compound  symmetry  method  remark  result
Cu(111) [Fm-3m]/InGa3N4(010) [Cm] [wurtzite (11-20)]  -  ML-r²SCAN+rVV10  this method failed a lab check  work of interfacial separation 1.93 J/m²
Zr2Zn2GaIn  P-6m2, no. 187  ML-r2SCAN meta-GGA  -  bulk modulus K 111 GPa